Learned estimates of DFT results for known or invented materials (not first-principles results):

compound, symmetry, theory, G [GPa]
Ba₂PbZrO₆, R3̄m, ML-r2SCAN, 61